Neural-network predictions

crystal	symmetry	case	method	remark	result
monoclinic MgV2O6 (001)/cubic AlP (110) heterostructure	-	-	ML-r²SCAN+rVV10 with HSE06 band edges	-	valence band offset Ev(MgV2O6) − Ev(AlP) -2.36 eV
Pd impurity in W at T = 650 K	-	-	ML-r²SCAN	-	intergranular segregation free energy -1.50 eV
amorphous Co42Fe33Nb13Si12 (at.%)	-	-	ML-r²SCAN	a learned potential made the glass; the modulus is about 15% above a fully relaxed glass's	modulus of elasticity 162 GPa
Ni3CuN	Pm-3m, #221	(2 1 0) surface plane	ML-r²SCAN	-	γ_surf 1.97 J m-2
Sn2MgTeO6	Fm-3m	(331) surface, from the bulk band edges	ML-r²SCAN	-	ionization potential (IP) 5.51 eV
amorphous In56Y39Sn5 oxide	-	-	ML-r²SCAN+rVV10	a learned potential made the glass	modulus of elasticity 110 GPa
BaxSr1−xTiO3 (x = 0.5)/NaTaO3 interface (substrate: PbSn0.5Ti0.5O3(001))	-	-	an ML model of a dielectric-dependent hybrid with spin–orbit coupling	this method failed a lab check	valence band offset Ev(Ba0.5Sr0.5TiO3) − Ev(NaTaO3) 0.44 eV
LiHg2InTe4	I-42m, #121	(1 1 0) surface plane	ML-r²SCAN+rVV10	-	γ_surf 0.32 J m-2